According to ML-DD-RSH-CAM, F_O in Dy(IO3)3 (dysprosium iodate) in P21/c (remark: further charges may be stable; 4f levels left out) has a (0/+1) donor level above the valence band of 3.46 eV. According to ML-r²SCAN+rVV10, SrSnO3(001) [Pnma] on top of Ba2OTe(001) [P4/nmm] (remark: this method failed a lab check) has a work of separation of 0.65 J m-2. At the ML-r²SCAN with hybrid band edges level, amorphous La0.8Si0.2O1.6 on 4H-SiC (remark: a learned potential made the glass; this method failed a lab check) shows an electron barrier height of 0.94 eV. At the ML-r²SCAN+U+rVV10 level, Cu4AsPF12 in P6/mmm shows a plasma frequency of 0.72 eV.